Estimates, from a fitted model

For each compound: ML-estimated fundamental band gap [eV]; ML-estimated highest phonon frequency [cm^-1]; ML-estimated melting point [K]
Li0.06Na0.94InSe2 is 2.6 220 1116
AgCuHgSnS1.6Te2.4 is 0.59 300 901
Ni6S6O24H12 is 4.4 2600 868
Na2In2Ge0.8Ba0.2Se6 is 2.4 300 941
La2Rb2Sb10Se15S6 is 1.2 290 910
K0.05Cs0.95InTe2 is 2.0 190 993
CuAsTiS2 is 0.71 410 1219
GaAs0.74P0.26 (space group F-43m, cubic) is 1.7 350 1430